compound; space group; theory; remark; result
β-AlGaO3/β-Al1.5In0.25Ga0.25O3 heterostructure grown on β-Al1.25Ga0.75O3(001); -; an ML model of a dielectric-dependent hybrid with spin–orbit coupling; this method failed a lab check; VBO (β-AlGaO3 − β-Al1.5In0.25Ga0.25O3) 0.1 eV
K3AgO; No. 194; ML-r2SCAN+rVV10; -; effective mass (holes) 5 m_e